compound	symmetry	method	estimated least direct gap with spin-orbit coupling [eV]
HfNaN2	#166	ML-HSE06 hybrid DFT	1.15
LiNbO3 (lithium metaniobate)	#167	ML-r2SCAN meta-GGA	3.00
Ga2PbI8	#12	ML-HSE06 hybrid DFT	2.60
Ir2InCs4Br6F9	#139	ML-HSE06 hybrid DFT	1.61
SrCsSbCl6	#149	ML-r2SCAN+rVV10	3.50
Ca4P2Se	#141	ML-HSE06 hybrid DFT	2.08
RuSe2 (ruthenium diselenide)	#187	ML-GW (G₀W₀@r2SCAN)	1.03
Ac2LaCs3Se6	#38	ML-r2SCAN+rVV10	2.49
Tl4Hg3Sn2Se9	P1	ML-r2SCAN+rVV10	1.23
Hf2InNaSe6	#15	ML-r2SCAN+rVV10	1.46
Ta2Bi2PbO9	#1	ML-GW (G₀W₀@r2SCAN)	3.90
Sc3InS6	R3m	ML-r2SCAN+rVV10	1.72
CuYOS	#67	ML-r2SCAN meta-GGA	1.76
Mg2CaRb2Se4	#12	ML-r2SCAN+rVV10	2.91
AuPbBiSe2S2	#156	ML-r2SCAN+rVV10	0.47
Ba6TiSi2Sn3O18	#164	ML-r2SCAN meta-GGA	3.10